Crystal, Method, Remark, Result
amorphous InGeSe (atomic ratio In:Ge:Se = 33:28:39), ML-r²SCAN+rVV10, a learned potential made the glass, Young's modulus 40.9 GPa
NiAs(10-10)/hexagonal MoS2(0001) junction, ML-r²SCAN+rVV10, this method failed a lab check, work of separation 0.31 J/m²